Approximate values from a learned model for materials that may not exist

We ran ML-r2SCAN meta-GGA on ZrAs2O7 (space group C2/c) (remark: without LO-TO splitting) and found that its highest phonon wavenumber at q = 0 (without LO–TO splitting) is 1012 cm-1. When GaNi₆Os (space group Fm3̄m) is calculated with ML-r2SCAN meta-GGA, the K0 is 233 GPa. When a film of largely disordered FeZn on a-ZrO₂, interfacial oxygen 7 nm⁻² is calculated with ML-r2SCAN meta-GGA (remark: a learned potential made the glass), the unrelaxed W_sep is 2.90 J/m². We ran ML-r²SCAN+rVV10 on amorphous Sn₀.₆₃In₀.₂₇Zr₀.₁O₁.₈₆₅ (remark: a learned potential made the glass) and found that its Young modulus is 124 GPa.